Estimates for ideal, clean interfaces

Within ML-estimated r2SCAN+rVV10, P6/mmm ScB2(0001) on P42/mnm NiF2(100) (remark: this method failed a lab check: work of separation) is found to have a W$_{sep}$ of 1.61 J/m^2.
Within ML-estimated r2SCAN+rVV10, the Zr(10$\bar{1}$0) (P6$_3$/mmc)/YAlO$_3$(100) (Pnma) interface (remark: this method failed a lab check: work of separation) is found to have a W$_{sep}$ of 2.29 J/m^2.